Estimates from a network trained on simulations for real and hypothetical materials (not first-principles results):

Mg2Sn5 (Pmmn)
functional: ML-DFT (r2SCAN)
interband ε2 (2 eV): 23

V(SO4)2 (vanadium disulfate) (C2/m), T = 300 K
functional: ML-r2SCAN+U
four phonon percent of heat carrying phonons scattering: 27